Properties predicted by machine learning for real and hypothetical materials

(001) Ca3Bi2Te6 surface in #70 by ML-r2SCAN+rVV10 → surface formation energy 0.40 J/m2
(210) HfZrSi2 surface in #38 by ML-r2SCAN → surface formation energy 1.70 J/m2
(100) yttrium tribromide surface in #11 by ML-r2SCAN+rVV10 → surface formation energy 0.11 J/m2
LaGdO3 in Pnma, (100) surface by ML-r2SCAN → surface formation energy 1.05 J/m2
(310) Ti3CoO surface in #221 by ML-r2SCAN → surface formation energy 2.11 J/m2
(010) CaInV2O6 surface in #7 by ML-r2SCAN → surface formation energy 1.18 J/m2
(122) Zr6TaP2N4 surface in #25 by ML-r2SCAN → surface formation energy 1.75 J/m2
(201) WNb2Ga2 surface in #127 by ML-r2SCAN → surface formation energy 2.33 J/m2